Estimates for ideal, clean interfaces

surrogate r2SCAN+rVV10 gives Cmce LaOS(110) covered by P4̄2₁c Pd₄Se(110) (remark: this method failed a lab check: work of separation) a work of separation of 1.93 J/m².